Estimates, from a fitted model

Columns: ML-estimated thermal conductivity [W/m·K]; ML-estimated incompressibility [gigapascals]; ML-estimated melting point T_m [K]; ML-estimated enthalpy of formation [eV per atom]
Cs2LiBrCl2 is 0.51 17.8 767 -2.2
NaTlSe2 is 0.69 25.1 837 -0.66
CaTb2S2O10 is 2.86 98 1582 -2.8
Gd2.92Fe5Pb0.08O12 is 4.19 156 1853 -2.5
Sc2CdFe3Te3Se4 is 1.36 42.8 1305 -0.8
Ca0.82Se0.18FeAs2 is 1.71 71 1338 -0.67
CuCoPtS3.6Se0.4 is 3.94 101 1171 -0.45
LiIn0.5Sm0.5F4 is 1.99 68 1112 -3.4
K3HO (Pm-3m) is 2.00 20.0 822 -0.9
HfCoAs is 6.3 176 1954 -0.8
SrCl2O6 is 1.69 28.5 626 -0.9
K0.7Cs0.3I is 1.22 11.4 878 -1.7
TbGa3Sb4 is 6.2 63 978 -0.44
CeO (Fm-3m, #225) is 15.2 131 2933 -3.2
O12Sn5Yb3 is 2.91 110 1615 -2.5
HfNiSb is 11.0 131 1785 -0.67